compound, theory, remark, conduction-band edge of Si above that of AlAs0.25P0.4375Sb0.3125 [eV]
"AlAs0.25P0.4375Sb0.3125–silicon heterointerface, coherently strained to (110)-oriented Sn", ML-HSE06 + spin-orbit coupling, this method failed a lab check, -0.71